- BaxSr1−xTiO3 (x = 0.5)–K0.5Ag0.5Nb0.75Sb0.25O3 heterointerface (substrate: LaScO3(001)): an ML model of a dielectric-dependent hybrid + SOC (remark: this method failed a lab check) VBO (Ba0.5Sr0.5TiO3 − K0.5Ag0.5Nb0.75Sb0.25O3) 0.21 eV
- Pm-3m RuAl(111) deposited on Cm AlGa3N4(010) [wurtzite (11-20)]: ML-r2SCAN+rVV10 (remark: this method failed a lab check) work of separation (WoS) 2.71 J m-2
- Si0.55Al0.45OxNy glass (N/(N+O) = 0.38): an ML model of a learned potential mass per unit volume 2.79 g cm⁻³
- (10-10) Ba3MgRe2O9 surface [P-3m1]: ML-r2SCAN+rVV10 surface formation energy 1.42 J m-2
- SrCu2SnPd2Se5S3 [Ama2]: ML-r²SCAN electron effective mass m* 0.61 m₀
- SrZrxTi1−xO3 (x = 0.25)–KTaO3 heterointerface (substrate: KTa0.5Nb0.5O3(001)): an ML model of a dielectric-dependent hybrid + SOC (remark: this method failed a lab check) CBO (KTaO3 − SrZr0.25Ti0.75O3) -0.08 eV
- ScMo2N3 [Cmcm]: ML-HSE estimated VBM–CBM gap 0.00 eV
- CdAl10O16 [R3m]: ML-r²SCAN hole effective mass m_p* 5.9 m₀
- RhSeF [P3m1]: ML-HSE electronic contribution to the dielectric constant 7.92
- Y3AsTe5 [Cmcm]: ML-r2SCAN, quasi-harmonic to first order mean linear thermal expansion coefficient at 300 K from r2SCAN 14.8 ppm/°C
- (11-23) ScTaAl3Fe4PdRu4 surface [R3m]: ML-r²SCAN surface formation energy 2.40 J m-2
- (0 1 1) TlBrO3 surface [Pnma], from the bulk band edges: ML-HSE ionization potential (IP) 6.77 eV
- MnFe14Co [Cmmm], (010) surface: ML-GGA-PBEsol work function 5.01 eV
- Si2InGaAl2 [P-3m1], neutral indium vacancy, In-rich regime: ML-r²SCAN defect formation energy 0.24 eV
- C20H8Cl2N4O4 [P21/c], Cr on C's site: ML-r2SCAN with HSE06 band edges (remark: further charges may be stable) (1+/0) charge transition level above the VBM 1.00 eV
- B11Co56P33 glass: ML-r²SCAN (remark: a learned potential made the glass) density (d) 6.86 g cm⁻³
- amorphous Fe74Co14Ta12: ML-r²SCAN (remark: a learned potential made the glass) ΔE_form 0.11 eV per atom
- Mn3Si on amorphous SiO2: ML-r²SCAN (remark: a learned potential made the glass) unrelaxed work of separation 0.75 J m-2
- KThLa2S6 [P2_1/c]: ML-HSE estimated VBM–CBM gap 3.01 eV
- non-crystalline Mg27Mo54Ti19: ML-r²SCAN (remark: a learned potential made the glass; the modulus is about 15% above a fully relaxed glass's) Young's modulus 100 GPa
- NiMoO3 [R3c]: ML-r2SCAN+U formation energy -1.63 eV per atom
- AlSn4S6 [Cc], (021) surface: ML-r2SCAN+rVV10 work function 4.94 eV
- PbAl12S19 [P6_3/mmc]: ML-HSE electronic contribution to the dielectric constant 5.96
- C12H15FN2O4 [C2]: ML-r2SCAN+rVV10 hole effective mass m_p* 10.6 m₀
- non-crystalline B38Fe52Hf10: ML-r²SCAN (remark: a learned potential made the glass; the modulus is about 15% above a fully relaxed glass's) Young's modulus 205 GPa
- WSeS [P-6m2], Se on W's site: ML-HSE (remark: further charges may be stable) (0/1-) charge transition level above the VBM 1.01 eV
- (0 0 1) TiVC2 surface [P4/mmm]: ML-r²SCAN work function 4.02 eV
- Re3RhAs6 [P2_12_12_1]: ML-r2SCAN+rVV10 estimated VBM–CBM gap 0.14 eV
- AgRhBiSe2 [Cmc2_1], neutral selenium vacancy, Se-rich regime: ML-r²SCAN defect formation energy 1.72 eV
- Ti-doped Mo at 450 K: ML-r²SCAN ΔG_seg (bulk → GB) -0.13 eV
- HfMo2O8 [C2/c]: ML-r2SCAN, without spin-orbit coupling, over all directions electron effective mass m* 2.08 m₀
- Cd electrode on a-HfO2: ML-r²SCAN (remark: a learned potential made the glass) unrelaxed work of separation 0.47 J m-2